## AcTiTaO6 (P-31c)
ML-r2SCAN shifted to the HSE06 gap results
real part of the refractive index at 589 nm with the electric field perpendicular to c: 2.10